Na₆Ba₂SrTe₆(0001) (R3̄) / ML-r2SCAN+rVV10 / ionization potential 4.15 eV
PdGeSi2O6 (C2/c), (11-1) surface / ML-r2SCAN / ionization potential 6.45 eV
La₅Y₁₁O₂₄(100) (P1) / ML-r2SCAN+rVV10 / ionization potential 4.55 eV
MgCdSi2As4 (Pc), (001) surface / ML-r2SCAN / ionization potential 5.34 eV
Ag₂SbCl₅(001) (P1̄) / ML-r2SCAN+rVV10 / ionization potential 6.78 eV
NdLaB2N4 (R32), (10-11) surface / ML-r2SCAN (remark: 4f levels left out) / ionization potential 3.48 eV
Sr3As4O12Br2 (R-3), (01-12) surface / ML-r2SCAN / ionization potential 7.24 eV
NbAsO₅(112̄) (C2/c) / ML-r2SCAN / ionization potential 8.03 eV
PdGa₂Te₄(101) (I4/m) / ML-r2SCAN / ionization potential 5.40 eV
Be2CuGe3As5Se (P21/c), (110) surface / ML-r2SCAN / ionization potential 5.05 eV
CuFeO₂(100) (P4₁2₁2) / ML-r2SCAN / ionization potential 5.13 eV
CdZnAs₄(010) (Cc) / ML-r2SCAN / ionization potential 4.99 eV
Al₂AsP(010) (Pmc2₁) / ML-r2SCAN / ionization potential 5.74 eV
BaAgScTe2Se (Cmcm), (111) surface / ML-r2SCAN+rVV10 / ionization potential 4.69 eV
Rb₆GeMgSc₄S₁₂(110) (P1̄) / ML-r2SCAN / ionization potential 4.12 eV
AgCrO2 (R-3m), (0001) surface / ML-r2SCAN+U / ionization potential 4.09 eV
K₂WO₄(001) (Fddd) / ML-r2SCAN / ionization potential 6.87 eV
Zn4SeS3 (I-42m), (001) surface / ML-r2SCAN+rVV10 / ionization potential 5.92 eV
CrMoO₆(102̄) (P2₁) / ML-r2SCAN+U / ionization potential 8.72 eV
WO₂(110) (P2₁2₁2₁) / ML-r2SCAN / ionization potential 4.89 eV
HgBiO₃(100) (P2₁/c) / ML-r2SCAN+rVV10 / ionization potential 5.46 eV
RaPbAl₄O₈(100) (P2₁) / ML-r2SCAN / ionization potential 5.03 eV
Cs2CuPdCl5 (P4/mmm), (101) surface / ML-r2SCAN / ionization potential 4.76 eV
H2GeCO (P-62m), (11-21) surface / ML-r2SCAN+rVV10 / ionization potential 5.79 eV